Zn4Bi6O12S (I-43m)
functional: ML-HSE06
electronic polarizability αe: 56.0 Å³ per formula unit

copper antimony diselenide (Pnma), (001) face, from the bulk band edges
functional: ML-r2SCAN+rVV10
conduction band minimum below the vacuum level: 4.31 eV